Estimates, from a fitted model

Each compound, then its ML-estimated optical dielectric constant
Fe$_{0.63}$Cu$_{0.37}$Cr$_2$S$_4$: 11.8
TmAlO$_3$: 3.65
KCr4FeO14 [P21/c]: 4.18
Be$_3$F$_{12}$RbV: 1.89
MnSc$_{0.22}$Sb$_{1.78}$Se$_4$: 13.2
Mg0.1Co0.9O [Fm-3m]: 5.1
Zn$_{1.2}$Mg$_{1.8}$N$_2$: 5.4
Ta1.85Nb0.15NiS5 [Cmcm]: 21.0
SrCr2Fe2O7: 5.1
BaAg2SnO4: 4.32
Rb$_2$PtBr$_6$: 3.87
Se$_6$Cl$_2$O$_{11}$: 3.88
In$_2$FeTe$_4$: 9.5
Fe$_{0.4}$Al$_{1.6}$O$_3$: 3.44
Nd$_4$Ga$_3$As$_3$O$_{15}$: 3.91
BaTb2B2O7: 3.34
Pb$_{0.53}$Sn$_{0.47}$Te: 39.6
MnNiO$_2$: 5.2
Y$_2$C$_{0.7}$Si$_{0.3}$O$_5$: 3.41
Ta0.85LuSb0.15O4: 4.26
CdF: 4.34
Al$_{0.7}$In$_{0.3}$N: 4.68
KHg$_2$ClO$_2$: 3.74
Al0.91In0.09N: 4.32
HFe(MoO$_4$)$_2$ [P$\bar{3}$m1, trigonal]: 4.12
Ni$_{0.34}$Zn$_{0.66}$F$_2$ [Fm$\bar{3}$m, cubic]: 2.20
Sr$_2$CO$_4$: 2.82
TlBr3: 4.88
Pb$_{2.43}$Sn$_{0.57}$O$_4$: 5.4
Ge$_3$As$_2$: 20.9
Mg5Ga4O11: 3.12
Cr$_4$CdGa$_2$Se$_6$S$_4$: 8.1